Ga1 Li5 Mg2 P4 [I4̄2m, no. 121] by ML-DFT (r2SCAN) → electronic permittivity 6.90
Al1 Cu1 Ge7 O3 Se7 [P1̄, no. 2] by ML-HSE06, on the structure from r2SCAN+rVV10 → electronic permittivity in HSE06 8.1